Properties predicted by machine learning (not simulated directly).

[ML-r2SCAN+rVV10] TiO₂–WO₃–TeO₂ glass (57 mol% TiO₂, 29 mol% WO₃, 14 mol% TeO₂) (remark: a learned potential made the glass): material density = 4.94 g/cc
[ML-r2SCAN+rVV10 with HSE06 band edges] monolayer WSSe (Se side down) on Ir(111) (remark: this method failed a lab check): electron barrier height = 1.15 eV
[ML-r2SCAN+rVV10] Ga₂Se₅ in I4/m: electron effective mass = 0.32 m_0
[ML-HSE06 hybrid DFT] Cu₆Er₂Sb₂Se₃S₆ in P3, vacant Cu site (remark: further charges may be stable; 4f levels left out): acceptor level (0/-1) above Ev = 0.04 eV
[ML-r2SCAN+rVV10] InAl2P3 in Cmc21: electron effective mass = 0.42 m_0
[ML-r2SCAN+rVV10] Cu₂GeSe₃(010)/rhombohedral Al₂O₃(01-12) junction (remark: this method failed a lab check): W_sep = 0.70 J/m^2
[ML-HSE06 hybrid DFT] ordered RuSe₀.₅S₁.₅ in P2₁: estimated band gap = 1.46 eV
[ML-r2SCAN meta-GGA] CsTi2Zr3N6 in P-3m1: shear modulus μ = 102 GPa
[ML-r2SCAN+rVV10] amorphous In46Sn25Fe16Zn13 oxide (remark: a learned potential made the glass): material density = 6.48 g/cc
[ML-r2SCAN+rVV10 with HSE06 band edges] KBr(110)/TiN(001) interface: electron barrier height = 1.32 eV
[ML-r2SCAN+rVV10] Ta₂Si(112)/TiN(001) interface (remark: this method failed a lab check): W_sep = 2.49 J/m^2
[ML-r2SCAN meta-GGA] FeSbO₃ in P2₁/c: r2SCAN-BTE orientationally averaged lattice thermal conductivity at room temperature in the isotopically pure limit = 2.98 W m-1 K-1
[ML-r2SCAN meta-GGA] CuNiSb8O22 in Imm2, neutral Cu vacancy, Cu-rich: ΔEf = 4.47 eV
[ML-r2SCAN meta-GGA] PuNiLaO₆ in P-31c: hole effective mass = 6.2 m_0
[ML-r2SCAN with HSE06 band edges] ScRh₃ on c-BN(110) (remark: this method failed a lab check): electron barrier height = 2.96 eV
[ML-r2SCAN+rVV10] Bi₃Au in R-3m, (0001)-oriented surface: specific surface energy = 0.52 J/m^2
[ML-r2SCAN meta-GGA] Sr₄Li₄Sb₃As in Pmc2₁, (010)-oriented surface, from the bulk band edges: ionization potential = 2.43 eV
[an ML model of a dielectric-dependent hybrid + SOC] NaTaO₃–LaGaO₃ heterointerface on a (001) BiAl₀.₇₅Ga₀.₂₅O₃ substrate (remark: this method failed a lab check): valence band discontinuity ΔEv (positive if higher in NaTaO₃) = -0.30 eV
[ML-r2SCAN+rVV10] P63mc CdS(11-20) on Pnma Sn2S3(001) (remark: this method failed a lab check): W_sep = 0.26 J/m^2
[ML-r2SCAN with HSE06 band edges] HgNiGeO₄ in P2₁, vacant Ge site, under the most favorable growth conditions for the defect (remark: further charges may be stable): formation energy (EF = Eg/2) = 5.27 eV
[ML-r2SCAN+rVV10] Ca(N3)2 in P21/m: E_f = -0.26 eV per atom
[ML-r2SCAN+rVV10] Be₉Ra₃P₈ in C2/m, (11-1)-oriented surface, from the bulk band edges: ionization potential = 3.66 eV
[ML-HSE06 + SOC] In₀.₆₈₇₅Ga₀.₃₁₂₅As₀.₇₅P₀.₂₅–In₀.₅Al₀.₃₁₂₅Ga₀.₁₈₇₅As₀.₈₁₂₅P₀.₁₈₇₅ heterointerface on a (110) GaAs substrate (remark: this method failed a lab check): conduction band discontinuity ΔEc (positive if higher in In₀.₅Al₀.₃₁₂₅Ga₀.₁₈₇₅As₀.₈₁₂₅P₀.₁₈₇₅) = 0.35 eV
[ML-r2SCAN+rVV10] Zn3AsCl3 in Pc: E_f = -0.98 eV per atom